Machine-learning estimates, not calculations

compound, method, remark, separation work [J m⁻²]
Pm-3m TmTl(111) covered by P6₃/mmc Mg(10-10), ML-predicted r2SCAN+rVV10, -, 1.6
F-43m ScPtSb(100) covered by P4₂/nmc HgI₂(001), ML-predicted r2SCAN+rVV10, -, 1.17
P2₁ HfZrO₄(102) [ferroelectric hafnia (210)] covered by Fd-3m YRh₂(110), ML-predicted r2SCAN+rVV10, this method failed a lab check: work of separation, 1.97
Fm-3m Al(111) on P63/mmc Zr(10-11), ML-predicted r2SCAN+rVV10, -, 3.17
P3₁21 AlPO₄(0001) covered by Pnnm FeP₂(010), ML-predicted r2SCAN+rVV10, -, 1.32
Pnma SnS(100) covered by P6/mmm TaB₂(10-11), ML-predicted r2SCAN+rVV10, this method failed a lab check: work of separation, 0.75
F-43m ScNiSb(100) covered by Fm-3m NbN(100), ML-predicted r2SCAN+rVV10, this method failed a lab check: work of separation, 1.83
Cmc2₁ Si₂N₂O(100) covered by Fm-3m Al(100), ML-predicted r2SCAN+rVV10, this method failed a lab check: work of separation, 2.52
Pm-3m BaMoO3(111) on P-3m1 Ba3MgNb2O9(0001), ML-predicted r2SCAN+rVV10, this method failed a lab check: work of separation, 2.5
F-43m GaSb(100) on P42/ncm AuBr(001), ML-predicted r2SCAN+rVV10, -, 0.36
R-3c LaCuO3(01-12) on P4/mmm NbRu(110), ML-predicted r2SCAN+rVV10, -, 6.27
Fm-3m Pd(111) covered by P4/mmm NbIr(101), ML-predicted r2SCAN+rVV10, -, 4.97